Output of a DFT surrogate for known or invented materials:

[ML-r²SCAN] Ca3InAlO6 in R3m: unsigned hydrostatic piezo coefficient dh = 2.27 pC/N
[ML-r²SCAN] LiH2VS4 in C2: unsigned hydrostatic piezo coefficient dh = 4.30 pC/N
[ML-r²SCAN+rVV10 and r²SCAN] KNbOBr4 in C2: unsigned hydrostatic piezo coefficient dh = 15.95 pC/N
[ML-r²SCAN] Li3AlSiO5 in Pna2_1: unsigned hydrostatic piezo coefficient dh = 1.74 pC/N
[ML-r²SCAN+rVV10 and r²SCAN] Ag2HgOI2 in Cmc2_1: unsigned hydrostatic piezo coefficient dh = 3.75 pC/N
[ML-r²SCAN] CaAu2C6 in Fmm2: unsigned hydrostatic piezo coefficient dh = 2.12 pC/N
[ML-r²SCAN] AgI3O8 in P41212: unsigned hydrostatic piezo coefficient dh = 0.40 pC/N
[ML-r²SCAN] Rb3PSe4 in I-43m: unsigned hydrostatic piezo coefficient dh = 0.55 pC/N
[ML-r²SCAN+rVV10 and r²SCAN] Ba4Sr8Cl18O3 in P6_3mc: unsigned hydrostatic piezo coefficient dh = 0.77 pC/N
[ML-r²SCAN and HSE06] TlBiCu2F8 in I422: unsigned hydrostatic piezo coefficient dh = 0.00 pC/N
[ML-r²SCAN and PBEsol+U] BaGa2Se4 in P-42m: unsigned hydrostatic piezo coefficient dh = 0.03 pC/N
[ML-r²SCAN+rVV10 and r²SCAN] C24H20BK in R3: unsigned hydrostatic piezo coefficient dh = 0.92 pC/N
[ML-r²SCAN+U and HSE06] NiIn2PbO6 in R3: unsigned hydrostatic piezo coefficient dh = 4.57 pC/N
[ML-r²SCAN+rVV10 and r²SCAN] BaTeS3 in Pna21: unsigned hydrostatic piezo coefficient dh = 9.14 pC/N
[ML-r²SCAN] GaGeCN in P3m1: unsigned hydrostatic piezo coefficient dh = 0.25 pC/N
[ML-r²SCAN] BiB2O4F in P3_2: unsigned hydrostatic piezo coefficient dh = 7.79 pC/N